Neural-network predictions

| formula | symmetry | theory | estimated band gap [eV] |
|---|---|---|---|
| C9H9N3O6RbS2V | P-1 | ML-HSE06 hybrid DFT | 2.78 |